# Surrogate-model predictions for possibly hypothetical materials

At the ML-r²SCAN+rVV10 with HSE06 band edges level, HfO2(001) (baddeleyite structure) with a Co(0001) overlayer shows an n-SBH of 1.8 eV.
According to ML-r²SCAN+rVV10 with HSE06 band edges, C(110) (diamond structure) with a CuPd(110) overlayer has an n-SBH of 4.1 eV.
At the ML-r²SCAN+rVV10 with HSE06 band edges level, Ga2O3(100) (β-gallia structure) with a Sr(111) overlayer shows an n-SBH of -0.2 eV.
At the ML-r²SCAN+rVV10 with HSE06 band edges level, ZrSiO4(101) (zircon structure) with a Cd(0001) overlayer shows an n-SBH of 2.6 eV.
According to ML-r²SCAN+rVV10 with HSE06 band edges, Ni(001) on LaOBr(001) (matlockite structure) has an n-SBH of 1.4 eV.
According to ML-r²SCAN+rVV10 with HSE06 band edges, BaO-terminated BaTiO3(001) (cubic perovskite structure) with a Pd(001) overlayer has an n-SBH of 1.8 eV.
According to ML-r²SCAN+rVV10 with HSE06 band edges, Ru(0001) on LiYF4(112) (scheelite structure) has an n-SBH of 4.2 eV.
According to ML-r²SCAN+rVV10 with HSE06 band edges, BaO(110) (rock salt structure) with a Cd(0001) overlayer has an n-SBH of 0.7 eV.
At the ML-r²SCAN+rVV10 with HSE06 band edges level, Zn(0001) on Li3PO4(110) (lithiophosphate structure) shows an n-SBH of 4.6 eV.
According to ML-r²SCAN+rVV10 with HSE06 band edges, Rh(111) on ScN(001) (rock salt structure) has an n-SBH of 0.1 eV.
At the ML-r²SCAN+rVV10 with HSE06 band edges level, PbWO4(101) (scheelite structure) with a Ti(0001) overlayer shows an n-SBH of 1.2 eV.
At the ML-r²SCAN+rVV10 with HSE06 band edges level, Ca-terminated CaTiO3(010) (orthorhombic perovskite structure) with a Pt(111) overlayer shows an n-SBH of 1.7 eV.
According to ML-r²SCAN+rVV10 with HSE06 band edges, MgWO4(−111) (wolframite structure) with a Hf(0001) overlayer has an n-SBH of 0.6 eV.
According to ML-r²SCAN+rVV10 with HSE06 band edges, KBr(110) (rock salt structure) with a Ta(110) overlayer has an n-SBH of 1.4 eV.
According to ML-r²SCAN+rVV10 with HSE06 band edges, ZrO2(−111) (baddeleyite structure) with a Cu(111) overlayer has an n-SBH of 1.5 eV.
According to ML-r²SCAN+rVV10 with HSE06 band edges, Pt(001) on Ti-ended CaTiO3(010) (orthorhombic perovskite structure) has an n-SBH of 1.1 eV.
At the ML-r²SCAN+rVV10 with HSE06 band edges level, Ta(110) on SrMoO4(112) (scheelite structure) shows an n-SBH of 0.7 eV.
According to ML-r²SCAN+rVV10 with HSE06 band edges, Mo(110) on MgWO4(010) (wolframite structure) has an n-SBH of 0.5 eV.
At the ML-r²SCAN+rVV10 with HSE06 band edges level, In2O3(110) (bixbyite structure) with a Ni(001) overlayer shows an n-SBH of -0.2 eV.
At the ML-r²SCAN+rVV10 with HSE06 band edges level, Sr-terminated SrHfO3(010) (orthorhombic perovskite structure) with a Pb(111) overlayer shows an n-SBH of 2.8 eV.
According to ML-r²SCAN+rVV10 with HSE06 band edges, BN(110) (zinc blende structure) with a Ta(110) overlayer has an n-SBH of 3.3 eV.
At the ML-r²SCAN+rVV10 with HSE06 band edges level, Si-terminated La2SiO5(010) (X1 oxyorthosilicate structure) with a Pb(001) overlayer shows an n-SBH of 2.3 eV.
According to ML-r²SCAN+rVV10 with HSE06 band edges, MgWO4(010) (wolframite structure) with a V(110) overlayer has an n-SBH of 0.5 eV.
According to ML-r²SCAN+rVV10 with HSE06 band edges, MgAl2O4(001) (spinel structure) with a V(110) overlayer has an n-SBH of 2.4 eV.